rhombohedral Sr2Pt3O8 (R-3m) was studied in ML-r2SCAN, where its hole effective mass mp* equals 2.12 mₑ.
Sc3IrSe6 (Cmc21) was studied in ML-r2SCAN, where its hole effective mass mp* equals 1.07 mₑ.
Within ML-r²SCAN+rVV10, orthorhombic (O2)Bi2F6 (Cmce) is found to have a hole effective mass mp* of 2.48 mₑ.
Within ML-r2SCAN, monoclinic FeGa2Al (P21/c) is found to have a hole effective mass mp* of 1.02 mₑ.
tetragonal C7H18B2 (I41) was studied in ML-r²SCAN+rVV10, where its hole effective mass mp* equals 9.4 mₑ.
Within ML-r2SCAN, tetragonal K3Hg2Cl2F5 (I4/mmm) is found to have a hole effective mass mp* of 2.07 mₑ.
Ba2SrLi3Sb3 (P-62m) was studied in ML-r²SCAN+rVV10, where its hole effective mass mp* equals 0.37 mₑ.
tetragonal Rb6RaLiGaCu3F21 (P42nm) was studied in ML-r2SCAN, where its hole effective mass mp* equals 15.6 mₑ.
Within ML-r2SCAN, trigonal KNaCeF6 (P-3) is found to have a hole effective mass mp* of 16.2 mₑ.
monoclinic Zr2N2Po (P21/m) was studied in ML-r2SCAN, where its hole effective mass mp* equals 0.42 mₑ.
Within ML-r²SCAN+rVV10, orthorhombic Sr3Cd3S4F4 (Pnma) is found to have a hole effective mass mp* of 1.74 mₑ.
Within ML-r2SCAN, tetragonal Ni3MnO4 (I4/mmm) is found to have a hole effective mass mp* of 1.48 mₑ.
monoclinic KAgRhF5 (C2/c) was studied in ML-r2SCAN, where its hole effective mass mp* equals 5.4 mₑ.
monoclinic LiFeS2 (C2/c) was studied in ML-r2SCAN, where its hole effective mass mp* equals 1.45 mₑ.
orthorhombic MgHgCl4 (Imma) was studied in ML-r²SCAN+U, where its hole effective mass mp* equals 2.28 mₑ.
Within ML-r2SCAN, monoclinic Ag2SbBiS4 (P21/c) is found to have a hole effective mass mp* of 0.84 mₑ.
trigonal Al3InGeTe7S (P32) was studied in ML-r²SCAN+rVV10, where its hole effective mass mp* equals 0.97 mₑ.
Within ML-r²SCAN+rVV10, monoclinic C3H10HgI3N (P21/c) is found to have a hole effective mass mp* of 1.96 mₑ.
monoclinic Sc2Cu2NpS5 (C2/m) was studied in ML-r2SCAN, where its hole effective mass mp* equals 1.15 mₑ.
Within ML-r²SCAN+rVV10, rhombohedral B2P2WSe9 (R3m) is found to have a hole effective mass mp* of 1.46 mₑ.
Within ML-r²SCAN+rVV10, monoclinic Cs2HgPdCl6 (C2/m) is found to have a hole effective mass mp* of 1.89 mₑ.
Within ML-r2SCAN, RaIn4Se7 (Pmn21) is found to have a hole effective mass mp* of 1.41 mₑ.
monoclinic Cd2PtBr8 (C2/m) was studied in ML-r²SCAN+U+rVV10, where its hole effective mass mp* equals 2.51 mₑ.
monoclinic Mg2TaN3 (P21/c) was studied in ML-r2SCAN, where its hole effective mass mp* equals 0.78 mₑ.